Estimated by a model fitted to DFT

1. Pm-3m Ti3AlN(100) on I41/amd Mo2N(100): ML-predicted r²SCAN+rVV10 work of separation (WoS) 4.78 J/m2
2. hexagonal Ru(10-10)/cubic BaNbO3(100) stack: ML-predicted r²SCAN+rVV10 work of separation (WoS) 3.04 J/m2
3. P63mc BeO(10-10) on Fdd2 PdF4(010): ML-predicted r²SCAN+rVV10 work of separation (WoS) 0.87 J/m2
4. tetragonal Nb5Si3(110)/rhombohedral IrF3(10-14) stack: ML-predicted r²SCAN+rVV10 (remark: this method failed a lab check: work of separation) work of separation (WoS) 4.04 J/m2
5. hexagonal Cr2AlC(10-10)/hexagonal Tc(10-11) stack: ML-predicted r²SCAN+rVV10 work of separation (WoS) 3.51 J/m2
6. orthorhombic CaAg(111)/cubic Sc4C3(110) stack: ML-predicted r²SCAN+rVV10 (remark: this method failed a lab check: work of separation) work of separation (WoS) 1.68 J/m2
7. monoclinic HfSe3(001)/cubic ZnTe(110) stack: ML-predicted r²SCAN+rVV10 work of separation (WoS) 0.21 J/m2
8. β-MoTe2(001)/rhombohedral LiPb(11-20) stack: ML-predicted r²SCAN+rVV10 work of separation (WoS) 0.49 J/m2
9. rhombohedral SnSb2Te4(0001)/tetragonal Ag4SiO4(101) stack: ML-predicted r²SCAN+rVV10 work of separation (WoS) 0.77 J/m2
10. t-ZrO2(100)/cubic Sc4C3(110) stack: ML-predicted r²SCAN+rVV10 work of separation (WoS) 3.59 J/m2
11. cubic TiC(100)/cubic GeTe(100) stack: ML-predicted r²SCAN+rVV10 (remark: this method failed a lab check: work of separation) work of separation (WoS) 1.03 J/m2
12. CuAu-I-type MnPt(001)/rhombohedral InSe(0001) stack: ML-predicted r²SCAN+rVV10 (remark: this method failed a lab check: work of separation) work of separation (WoS) 1.3 J/m2
13. C2/m Ga2O3(100) on C2/c Li3TaO4(001): ML-predicted r²SCAN+rVV10 work of separation (WoS) 1.81 J/m2
14. orthorhombic Fe3Al2Si4(001)/TaN(10-10) (P-6m2) stack: ML-predicted r²SCAN+rVV10 work of separation (WoS) 2.56 J/m2
15. tetragonal Hf2Si(001)/cubic TaIr3(111) stack: ML-predicted r²SCAN+rVV10 work of separation (WoS) 5.1 J/m2
16. face-centered cubic Rh(110)/orthorhombic Ta5B6(010) stack: ML-predicted r²SCAN+rVV10 work of separation (WoS) 5.65 J/m2